Estimates for ideal, clean interfaces

| Compound | Theory | Work of separation [J/m²] |
|---|---|---|
| orthorhombic Ti₂Se (110)/orthorhombic tantalum monoboride (010) interface | ML-r2SCAN+rVV10 | 5 |